Machine-learning estimates, not calculations

Task: estimate the estimated HSE result for the vacancy-Mg pair (V_{O}–Mg_{Ce}) in ceria (cerium dioxide) (Fm3̄m, #225).
Answer: binding energy (positive if they attract) (between neutral defects) 4.78 eV

Task: estimate the surrogate HSE result for the S-P pair (S_{O}–P_{O}) in c-indium(III) oxide.
Answer: binding energy (positive if they attract) (P_O(+3) + S_O(+2) → P_O–S_O(+5)) -0.07 eV

Task: estimate the ML-predicted HSE result for the F-Te pair (Fᵢ–Te_{F}) in cubic calcium fluoride (CaF₂) (Fm3̄m, #225).
Answer: binding energy (positive if they attract) (Te_F(0) + F_i(-1) → Te_F–F_i(-1)) 0.95 eV

Q: What does ML-predicted HSE give for the Sr-La pair (Sr_{Ga}–La_{In}) in CuAu-I ordered InGaAs₂ (an ordered alloy)?
A: The binding energy (positive if they attract) (La_In(0) + Sr_Ga(0) + h⁺ → La_In–Sr_Ga(+1)) is 0.01 eV.

Task: estimate the ML-estimated HSE result for Te on P's site next to Y on Ga's site in zinc-blende GaP (F-43m).
Answer: binding energy (positive if they attract) (between neutral defects) -0.01 eV

Task: estimate the estimated HSE result for the P-Ga pair (P_{C}–Ga_{C}) in 3C-silicon carbide (F4̄3m, #216).
Answer: binding energy (positive if they attract) (Ga_C(0) + P_C(+1) → Ga_C–P_C(+1)) 0.13 eV

Task: estimate the estimated HSE result for the Na-Be pair (Na_{Si}–Be_{Si}) in quartz (silicon dioxide) (P3₂21, #154).
Answer: binding energy (positive if they attract) (between neutral defects) 3.4 eV

Task: estimate the ML-estimated HSE result for K on Ga's site next to Sn on Ga's site in β-Ga2O3 (C2/m).
Answer: binding energy (positive if they attract) (K_Ga(0) + Sn_Ga(+1) → K_Ga–Sn_Ga(+1)) 0.21 eV

Q: What does ML-HSE give for the vacancy-Hf pair (V_{C}–Hf_{C}) in cubic diamond (carbon)?
A: The binding energy (positive if they attract) (Hf_C(0) + v_C(+1) → Hf_C–v_C(+1)) is 7.88 eV.

Task: estimate the ML-predicted HSE result for the Zn-B pair (Zn_{Ti}–B_{Ti}) in tetragonal STO (I4/mcm, #140).
Answer: binding energy (positive if they attract) (B_Ti(+1) + Zn_Ti(0) → B_Ti–Zn_Ti(+1)) 0.85 eV

Task: estimate the ML-HSE result for F on O's site next to interstitial Cu in Si2N2O (Cmc21).
Answer: binding energy (positive if they attract) (F_O(+1) + Cu_i(+1) → F_O–Cu_i(+2)) -0.69 eV

Task: estimate the surrogate HSE result for P on In's site next to Sr on In's site in zinc-blende InP (F-43m).
Answer: binding energy (positive if they attract) (P_In(0) + Sr_In(-1) → P_In–Sr_In(-1)) 0.43 eV

Task: estimate the ML-estimated HSE result for F on S's site next to interstitial Li in 2H-MoS2 (P63/mmc).
Answer: binding energy (positive if they attract) (F_S(+1) + Li_i(+1) → F_S–Li_i(+2)) -0.35 eV

Task: estimate the ML-estimated HSE result for the Li-Cl pair (Liᵢ–Cl_{N}) in wurtzite aluminum nitride (P6₃mc, #186).
Answer: binding energy (positive if they attract) (between neutral defects) 1.05 eV

Q: What does surrogate HSE give for the Be-Al pair (Be_{Zr}–Al_{Zr}) in m-zirconium dioxide?
A: The binding energy (positive if they attract) (Al_Zr(-1) + Be_Zr(0) → Al_Zr–Be_Zr(-1)) is 1.04 eV.

Task: estimate the ML-estimated HSE result for the N-Sn pair (Nᵢ–Sn_{Hf}) in monoclinic hafnia.
Answer: binding energy (positive if they attract) (Sn_Hf(-2) + N_i(-3) → Sn_Hf–N_i(-5)) -0.76 eV

Task: estimate the ML-estimated HSE result for the Cu-Y pair (Cuᵢ–Y_{Ga}) in zincblende gallium(III) arsenide (F4̄3m, #216).
Answer: binding energy (positive if they attract) (Y_Ga(0) + Cu_i(+1) → Y_Ga–Cu_i(+1)) 0.19 eV

Task: estimate the ML-estimated HSE result for B on N's site next to Ge on B's site in h-BN (P63/mmc).
Answer: binding energy (positive if they attract) (Fermi level at the valence band's top) 0.79 eV

Q: What does ML-predicted HSE give for interstitial vanadium next to a Be substitutional on Zn in zincite (zinc(II) oxide)?
A: The binding energy (positive if they attract) (Fermi level at the conduction band's bottom) is 0.56 eV.

Q: What does ML-predicted HSE give for Ca on Ge's site next to Y on Ge's site in rutile GeO2 (P42/mnm)?
A: The binding energy (positive if they attract) (between neutral defects) is 1.14 eV.

Q: What does ML-HSE give for the Ni-Cu pair (Niᵢ–Cuᵢ) in diamond cubic silicon?
A: The binding energy (positive if they attract) (Cu_i(+1) + Ni_i(0) → Cu_i–Ni_i(+1)) is 0.12 eV.

Q: What does ML-predicted HSE give for the Sn-Hf pair (Sn_{Ge}–Hf_{Ge}) in alpha-germanium?
A: The binding energy (positive if they attract) (Hf_Ge(0) + Sn_Ge(0) → Hf_Ge–Sn_Ge(0)) is 0 eV.

Q: What does surrogate HSE give for the C-As pair (C_{N}–As_{Si}) in beta-silicon nitride (P6₃/m, #176)?
A: The binding energy (positive if they attract) (between neutral defects) is 3.68 eV.

Task: estimate the ML-predicted HSE result for the Nb-Nb pair (Nb_{Ga}–Nb_{Ga}) in wurtzite gallium(III) nitride (P6₃mc, #186).
Answer: binding energy (positive if they attract) (Nb_Ga(+2) + Nb_Ga(+2) → Nb_Ga–Nb_Ga(+4)) -1.64 eV

Q: What does ML-HSE give for a substitutional B impurity at the Zn site neighboring a substitutional Li impurity at the Zn site in monoclinic InGaZnO$_{4}$ (P2/m) (an ordered alloy)?
A: The binding energy (positive if they attract) (B_Zn(+1) + Li_Zn(0) → B_Zn–Li_Zn(+1)) is 0.36 eV.

Q: What does surrogate HSE give for Si on Sn's site next to interstitial H in rutile SnO2 (P42/mnm)?
A: The binding energy (positive if they attract) (Fermi level at mid-gap) is 0.49 eV.

Task: estimate the surrogate HSE result for B on Si's site next to Bi on Ge's site in zinc-blende SiGe (F-43m) (an ordered alloy).
Answer: binding energy (positive if they attract) (B_Si(-1) + Bi_Ge(+1) → B_Si–Bi_Ge(0)) 0.56 eV

Q: What does ML-predicted HSE give for the In-Cu pair (In_{Cd}–Cu_{Cd}) in zincblende cadmium telluride?
A: The binding energy (positive if they attract) (Cu_Cd(-1) + In_Cd(+1) → Cu_Cd–In_Cd(0)) is 0.33 eV.

Q: What does estimated HSE give for the Lu-C pair (Lu_{Mg}–C_{O}) in cubic magnesia (MgO) (Fm3̄m, #225)?
A: The binding energy (positive if they attract) (C_O(+4) + Lu_Mg(+1) → C_O–Lu_Mg(+5)) is -1.7 eV.

Task: estimate the ML-HSE result for the N-C pair (Nᵢ–C_{O}) in theta-aluminum oxide.
Answer: binding energy (positive if they attract) (C_O(-2) + N_i(-1) → C_O–N_i(-3)) -0.59 eV

Q: What does estimated HSE give for the Ca-Be pair (Ca_{Hf}–Be_{Zr}) in monoclinic HZO (HfZrO₄) (Pc, #7) (an ordered alloy)?
A: The binding energy (positive if they attract) (Fermi level at the conduction band's bottom) is -0.28 eV.

Q: What does estimated HSE give for the C-Ge pair (Cᵢ–Ge_{Zn}) in zincblende zinc telluride?
A: The binding energy (positive if they attract) (Ge_Zn(0) + C_i(0) → Ge_Zn–C_i(0)) is 1.08 eV.